Approximate values from a learned model for known or invented materials.

Calculations on the Rh(110)–Sb2Te3 monolayer interface with ML-r2SCAN+rVV10 with HSE06 band edges (remark: this method failed a lab check) yield an n-SBH of -0.08 eV.
With ML-hybrid DFT (HSE06), we obtain for the (0001) surface of Cs2NaCl3 (R3) (from the bulk band edges) a VBM depth below vacuum of 6.54 eV.
Calculations on Ca2MoO4 (No. 61) with ML-r2SCAN+U yield an average linear thermal expansion coefficient at 300 K of 7.7 10⁻⁶/K.
Calculations on C15H17N3O2 (No. 4) with ML-r2SCAN+rVV10 yield a conduction-band effective mass of 7.0 mₑ.
Calculations on the double perovskite Ca3WO6(10-1)/rhombohedral GeTe(11-20) interface with ML-r2SCAN+rVV10 (remark: this method failed a lab check) yield a work of separation of 0.90 J m-2.
With ML-r2SCAN with HSE06 band edges, we obtain for LaPt5 on c-BN(110) (remark: this method failed a lab check) an n-SBH of 2.63 eV.
Calculations on BaRaYb2Y2O8 (Cc) with ML-DFT (r2SCAN) yield a total (electronic + ionic) dielectric constant of 23.8.
Calculations on NbCu2Hg2 (No. 139) with ML-DFT (r2SCAN) yield an E_f of 0.13 eV/atom.
Calculations on amorphous Si75Sc14Mg11 oxide with ML-DFT (r2SCAN) (remark: a learned potential made the glass) yield an estimated band gap including tail states of 4.40 eV.
With ML-DFT (r2SCAN), we obtain for HfMg4Sn3P8 (No. 1) an electronic part of the relative permittivity at the r²SCAN level of 8.01.
With ML-DFT (r2SCAN), we obtain for the (511) surface of Co5Bi3 (Cmmm) a surface formation energy of 0.30 J m-2.
Calculations on glassy GeAsSbTe (atomic ratio Ge:As:Sb:Te = 25:20:37:18) with ML-DFT (r2SCAN) (remark: a learned potential made the glass) yield a zero-frequency dielectric constant of 32.9.
Calculations on Mn3VSiO9 (No. 2) with ML-DFT (r2SCAN) yield a rigidity modulus of 73 GPa.
Calculations on the β-Ga1.25Al0.75O3–β-Ga1.75In0.25O3 heterointerface, (010) orientation, at the in-plane lattice constant of β-Al0.25Ga1.75O3 with an ML model of a dielectric-dependent hybrid + spin-orbit coupling (remark: this method failed a lab check) yield a hole barrier from the first layer into the second layer of 0.04 eV.
Calculations on amorphous Y0.9Mg0.1O1.45 in contact with GaN with ML-r2SCAN with hybrid band edges (remark: a learned potential made the glass; this method failed a lab check) yield a ΔEc (insulator minus the semiconductor) of 1.35 eV.
With ML-r2SCAN+rVV10, we obtain for the (100) face of Cs7AgPb8 (No. 205) a surface formation energy of 0.25 J m-2.
Calculations on La as a dilute alloying solute in Mn (No. 223) with ML-DFT (r2SCAN) yield a heat of solution ΔH_sol from the pure element of 2.37 eV.
With ML-r2SCAN and r2SCAN+rVV10, we obtain for BaSnS2 (No. 6) an electronic part of the relative permittivity (εel) of 7.89.
With ML-r2SCAN+rVV10, we obtain for the tetragonal SrWO4(001)/trigonal CaO2H2(0001) interface (remark: this method failed a lab check) a work of separation of 0.53 J m-2.
Calculations on the (0001) surface of Bi2InTe3 (P-3m1) with ML-r2SCAN+rVV10 yield an E_vac − EF of 4.58 eV.
With ML-DFT (r2SCAN), we obtain for the Ru3La/amorphous Al2O3 interface (remark: a learned potential made the glass) a W_sep (unrelaxed) of 2.02 J m-2.
Calculations on a Cl substitutional on O (Cl(O)) in Zn2SiO4 (No. 122) with ML-r2SCAN with HSE06 band edges (remark: further charges may be stable) yield a (0/+1) donor level above the valence band of 4.73 eV.
Calculations on the Nb3W/amorphous Al2O3 interface with ML-DFT (r2SCAN) (remark: a learned potential made the glass; this method failed a lab check) yield a Φm,eff of 3.88 eV.
With ML-r2SCAN+rVV10, we obtain for the (011) surface of LiBiTe2 (Fdd2) a VBM depth below vacuum of 5.06 eV.
With ML-DFT (r2SCAN), we obtain for the (021) face of KBi2VO6 (No. 9) (from the bulk band edges) a VBM depth below vacuum of 5.88 eV.
With ML-hybrid DFT (HSE06), we obtain for CaMgIn8Se14 (No. 14) an electronic part of the relative permittivity (εel) of 7.41.
Calculations on the LaOBr(001)–CuAu(101) interface with ML-r2SCAN+rVV10 (remark: this method failed a lab check) yield a work of separation of 0.38 J m-2.
With ML-r2SCAN+rVV10, we obtain for GeO(NO3)2 (No. 14) an E_f of -0.69 eV/atom.
Calculations on Sm2Mo4O15 (No. 2) with ML-hybrid DFT (HSE06) yield an electronic part of the relative permittivity (εel) of 3.55.
With ML-r2SCAN+rVV10, we obtain for the fcc Ni(100)/hexagonal Pt2B(0001) interface (remark: this method failed a lab check) a work of separation of 4.39 J m-2.
Calculations on Mg2ZrCu9 (No. 166) with ML-DFT (r2SCAN) yield a rigidity modulus of 49 GPa.
Calculations on SrAl4SnTe8 (No. 5) with ML-DFT (r2SCAN) yield a bulk modulus K of 21.8 GPa.